Machine-learning estimates, not calculations

At the estimated HSE06 level, Ca on Si's site next to W on Si's site in ZrSiO4 (I41/amd) shows a binding energy E$_b$ for neutral defects (energy cost of separating the pair) of 5.6 eV.
According to ML-estimated HSE06, Ca on Al's site next to F on O's site in α-Al2O3 (R-3c) has a binding energy E$_b$ for E$_F$ = E$_v$ + E$_g$/2 (energy cost of separating the pair) of 0.96 eV.